A fitted model's guesses for real and hypothetical materials (not simulated directly):

Na₂MgGeSe₄ (P2₁, #4); ML-r2SCAN+rVV10; ΔEf: -1.02 eV/atom
V12MnSi3 (P212121); ML-DFT (r2SCAN); ΔEf: -0.37 eV/atom